Please note that all values here are machine-learned estimates of the indicated method's results, not actual calculations or measurements. Some random noise has been added.

Turning to vanadium on Ge's site next to W on Ge's site in zinc-blende SiGe (F-43m, an ordered alloy), the ML-HSE binding energy of the complex (neutral pair from neutral constituents, isolated defects minus complex) amounts to 1.6 eV.
Within the ML-HSE approximation, the pair binding energy (neutral pair from neutral constituents, positive means attraction) for the sodium-titanium pair (Na_i–Ti_Ge) in diamond-cubic germanium (Fd-3m, #227) takes the value 0.42 eV.
According to ML-r²SCAN, the minimum segregation energy (interface minus semiconductor interior, at the most favourable site) for P substituting for Si at the plane of contact between Ta₃Au and Si (110) (remark: an idealized interface) equals about -2.0 eV.
The E<sub>b</sub> (positive = bound) for neutral defects obtained with ML-HSE for the Au<sub>Si</sub>–C<sub>i</sub> complex in diamond cubic Si is 1.1 eV.
At the ML-r²SCAN level, the work of separation (relaxed separated slabs minus the joined interface, per unit area, with the impurity on its preferred side) for V (110) bonded to LaInO₃ (100) with an amount of C equivalent to 0.56 ML in between (remark: not checked against measurements) is 0.97 J/m2.
According to ML-r²SCAN, the interfacial segregation energy (energy at the preferred interface site, taking the semiconductor interior as zero) for NbPt₂ on Si (111) with S occupying one Si site at the interface (remark: an idealized interface) equals -1.7 eV.
For Sn (100) on LiTaO₃ (101̄0) with Cl at a dose of 7.8e14 cm^-2 where the two meet (remark: not checked against measurements), the ML-r²SCAN work of separation (relaxed, with the impurity staying on whichever surface gives the lower energy) is 0.1 J/m2.
Q: What is the ML-HSE binding energy Eb (isolated defects minus complex) for neutral defects for Zr_{i}-Cl_{i} in cubic ZnTe? A: 2.2 eV.
ML-r²SCAN puts the interfacial work of separation (both surfaces relaxed, impurity retained by the one that binds it more strongly) for the interface between Ir (001) and ReO₃ (110) containing an amount of C equivalent to 0.62 ML (remark: not checked against measurements) at 1.2 J/m2.
The ML-r²SCAN+rVV10 result for the relaxed work of separation (cost per unit area of detaching the film, with the impurity on the more favourable face) of the Pb (111)/YF₃ (111) interface with 3.4e14 Cl atoms per square centimetre (remark: this method failed a lab check: a work of adhesion's change between two substrates) is 0.4 J/m2.
In this work, the bulk-to-interface segregation energy for an extra Ni atom between lattice sites at the plane of contact between ErS (relaxed from COD 1527342) and Si (111) (remark: an idealized interface) at the ML-r²SCAN level is -1.2 eV.
Question: For Ag on Si's site next to Co on Si's site in zinc-blende SiGe (F-43m, an ordered alloy), what is the association energy for neutral pair from neutral constituents (positive = bound) in ML-HSE? Answer: 0.35 eV.
